# A fitted model's guesses for real and hypothetical materials (not simulated directly)

compound	symmetry	functional	Debye characteristic temperature from the first moment of the phonon spectrum [K]
ZnCr3Ag2Sb2F27	Imma	ML-r²SCAN+U	567
CaHgTi$_2$O$_6$	P4$_2$2$_1$2	ML-r2SCAN meta-GGA	636
Tl$_2$IrN$_2$	P-1	ML-r²SCAN+rVV10	516
Ca$_2$Zn$_3$O$_5$	Cmmm	ML-r2SCAN meta-GGA	545
CuCrSnS$_4$	Imma	ML-r2SCAN meta-GGA	431
NiGaF$_5$	C2/c	ML-r²SCAN+U	580
LiBaSb	P4/nmm	ML-r2SCAN meta-GGA	275
CdPdF$_6$	P-1	ML-r2SCAN meta-GGA	549
SrNi$_2$As$_2$	I4/mmm	ML-r2SCAN meta-GGA	280
Ca$_2$Zn(GdO$_3$)$_2$	R-3c	ML-r2SCAN meta-GGA	527
PtSiS$_4$	C2/m	ML-r²SCAN+rVV10	534
Fe$_2$As$_4$P$_{12}$Ru$_3$	I4/mmm	ML-r2SCAN meta-GGA	542
LiCoAs	P4/nmm	ML-r2SCAN meta-GGA	432
Al$_3$GaSi$_{12}$As$_4$C$_{12}$	P4nc	ML-r2SCAN meta-GGA	937
Y$_2$Ti$_2$N	Fm-3m	ML-r2SCAN meta-GGA	411
sodium arsenide	Fm-3m	ML-r²SCAN+rVV10	248
LaMg$_4$Nb$_2$BO$_{12}$	P1	ML-r2SCAN meta-GGA	787
Sr$_2$YSbO$_6$	P2$_1$/m	ML-r²SCAN+U	596
RbNa2TaO4	I-42m	ML-r2SCAN meta-GGA	557
SrGd$_2$O$_4$	Pnma	ML-r2SCAN meta-GGA	503
La$_2$ZnGe$_3$Pd$_2$	C222	ML-r2SCAN meta-GGA	244
CsK4CuSb2	R-3m	ML-r2SCAN meta-GGA	165
VZn	P4/mmm	ML-r2SCAN meta-GGA	367
Y$_2$O$_2$(SeO$_4$)	C2/c	ML-r2SCAN meta-GGA	726
NiWF$_6$	R-3	ML-r²SCAN+U	538
PaOCl$_3$	C2/m	ML-r²SCAN+rVV10	387
Ca$_2$Ga$_2$Ag	Immm	ML-r2SCAN meta-GGA	250
Ca2CoTiO6	P21/c	ML-r²SCAN+U	685
BaAgVTe3	P21/m	ML-r²SCAN+rVV10	197
CuInTeS	Cc	ML-r2SCAN meta-GGA	288
Mg3HgS4	P-43m	ML-r²SCAN+rVV10	433
Ba7Gd(AlO3)6	R-3	ML-r2SCAN meta-GGA	649